Estimates, from a fitted model

compound | ML-estimated static dielectric constant
Sr3MgV2O9 | 16
LaMoClO4 | 12
Be0.07Mg0.93O | 10
ZnSb2I2O3 | 19
Ba2Bi2S3O2 | 43
CaSmGaO4 | 15
Hf0.1Ti0.9ZnO3 | 37
Na5Sc3Al2Si6O22 | 9